Estimated by a model fitted to DFT

Within ML-estimated r²SCAN+rVV10, Pm-3m AuZn(111) on Im-3m W(110) is found to have a work of separation per unit area of 3.53 J/m2.
the cubic Ba₃SnO (110)/hexagonal MgB₂ (101̄1) interface was studied in ML-estimated r²SCAN+rVV10, where its work of separation per unit area equals 0.92 J/m2.
Within ML-estimated r²SCAN+rVV10, Fd-3m MgCu2(100) on P-6m2 MoP(10-10) is found to have a work of separation per unit area of 2.7 J/m2.
Within ML-estimated r²SCAN+rVV10, the AlB2-type ThNi₂ (0001)/monoclinic Ga₂O₃ (100) interface (remark: this method failed a lab check: work of separation) is found to have a work of separation per unit area of 1.87 J/m2.
the cubic FeRh (100)/tetragonal InGaAs₂ (100) [zincblende (110)] interface was studied in ML-estimated r²SCAN+rVV10 (remark: this method failed a lab check: work of separation), where its work of separation per unit area equals 2.33 J/m2.
the cubic HoTl (111)/rhombohedral ZnTiO₃ (0001) interface was studied in ML-estimated r²SCAN+rVV10 (remark: this method failed a lab check: work of separation), where its work of separation per unit area equals 2.69 J/m2.
the tetragonal ZrAl₃ (001)/monoclinic Ga₂Se₃ (010) interface was studied in ML-estimated r²SCAN+rVV10 (remark: this method failed a lab check: work of separation), where its work of separation per unit area equals 1.15 J/m2.
Ga(010) on TiSi2(001) (C49 structure) was studied in ML-estimated r²SCAN+rVV10 (remark: this method has passed no lab check, and failed one on pairs that react), where its interface separation energy equals 1.93 J/m2.
Cmcm ZrSi2(010) on P21/m NbSe3(001) was studied in ML-estimated r²SCAN+rVV10, where its work of separation per unit area equals 2.05 J/m2.
Within ML-estimated r²SCAN+rVV10, the orthorhombic YGe₃ (021)/cubic AgBr (110) interface (remark: this method failed a lab check: work of separation) is found to have a work of separation per unit area of 1.17 J/m2.
the hexagonal Tm (101̄1)/orthorhombic Ca₃VN₃ (001) interface was studied in ML-estimated r²SCAN+rVV10 (remark: this method failed a lab check: work of separation), where its work of separation per unit area equals 2.13 J/m2.
Within ML-estimated r²SCAN+rVV10, the orthorhombic ScSi (111)/TaN (101̄0) (P6̄2m) interface is found to have a work of separation per unit area of 3.15 J/m2.
Within ML-estimated r²SCAN+rVV10, Cmcm FeAl6(001) on P-1 Te3SeO8(001) (remark: this method failed a lab check: work of separation) is found to have a work of separation per unit area of 1.18 J/m2.
Within ML-estimated r²SCAN+rVV10, the δ-UO₃ (100)/rhombohedral KErS₂ (101̄4) interface is found to have a work of separation per unit area of 0.72 J/m2.
the hexagonal ScB₂ (101̄1)/cubic BN (110) interface was studied in ML-estimated r²SCAN+rVV10 (remark: this method failed a lab check: work of separation), where its work of separation per unit area equals 1.59 J/m2.
the L12 HfIr₃ (100)/cubic LaMg (111) interface was studied in ML-estimated r²SCAN+rVV10, where its work of separation per unit area equals 4.22 J/m2.
the cubic AlSb (100)/rock-salt LiF (100) interface was studied in ML-estimated r²SCAN+rVV10, where its work of separation per unit area equals 0.37 J/m2.
C2/m Ni3Sn4(100) on R-3m KErTe2(10-14) was studied in ML-estimated r²SCAN+rVV10 (remark: this method failed a lab check: work of separation), where its work of separation per unit area equals 1.09 J/m2.
Within ML-estimated r²SCAN+rVV10, Cmcm InI(001) on R-3m AgScO2(01-12) is found to have a work of separation per unit area of 0.68 J/m2.
Within ML-estimated r²SCAN+rVV10, the chalcopyrite-type CuPN₂ (100)/hexagonal WSe₂ (0001) interface is found to have a work of separation per unit area of 0.55 J/m2.
Within ML-estimated r²SCAN+rVV10, the tetragonal WB (001)/orthorhombic PbCl₂ (100) interface (remark: this method failed a lab check: work of separation) is found to have a work of separation per unit area of 1.12 J/m2.
the trigonal SrMg₂N₂ (0001)/orthorhombic SnS (100) interface was studied in ML-estimated r²SCAN+rVV10, where its work of separation per unit area equals 0.54 J/m2.
P63/mmc Re(0001) on Fm-3m CaSe(100) was studied in ML-estimated r²SCAN+rVV10 (remark: this method failed a lab check: work of separation), where its work of separation per unit area equals 1.26 J/m2.
Within ML-estimated r²SCAN+rVV10, the hexagonal Zn (101̄0)/orthorhombic SrCaGe (001) interface (remark: this method failed a lab check: work of separation) is found to have a work of separation per unit area of 1.26 J/m2.
Within ML-estimated r²SCAN+rVV10, the AuCu3-type TmIn₃ (110)/cubic K₂SiF₆ (110) interface (remark: this method failed a lab check: work of separation) is found to have a work of separation per unit area of 0.5 J/m2.
the rhombohedral B₁₃C₂ (011̄5)/CsCl-type NdHg (111) interface was studied in ML-estimated r²SCAN+rVV10, where its work of separation per unit area equals 3.05 J/m2.
Within ML-estimated r²SCAN+rVV10, the orthorhombic Rb₂PtS₂ (011)/β-Zr₂N₂S (0001) interface is found to have a work of separation per unit area of 0.5 J/m2.
Within ML-estimated r²SCAN+rVV10, the hexagonal HfB₂ (101̄1)/tetragonal Hf₅Te₄ (110) interface is found to have a work of separation per unit area of 1.8 J/m2.
P-1 CaGe2O5(100) on Pnma MoO3(100) was studied in ML-estimated r²SCAN+rVV10, where its work of separation per unit area equals 0.52 J/m2.
C2/m Ni3Sn4(100) on P-4m2 AlInP2(001) [zincblende (100)] was studied in ML-estimated r²SCAN+rVV10 (remark: this method failed a lab check: work of separation), where its work of separation per unit area equals 2.07 J/m2.
Within ML-estimated r²SCAN+rVV10, the hexagonal Zr₅Si₃ (101̄0)/cubic CoAl (110) interface is found to have a work of separation per unit area of 4.03 J/m2.
Within ML-estimated r²SCAN+rVV10, Fm-3m Pt(111) on I4/mmm Na4OI2(001) (remark: this method failed a lab check: work of separation) is found to have a work of separation per unit area of 0.7 J/m2.